Values estimated by a neural network for possibly hypothetical materials:

Compound & Space group & Method & γ_surf [J/m²] \\
\hline
Fe2 Rh1 Ti1(111) slab & Fm3̄m, no. 225 & ML-r²SCAN & 2.46 \\